Estimates, from a fitted model

The ML-estimated heat of formation of AcF3 is close to -4.51 eV/atom.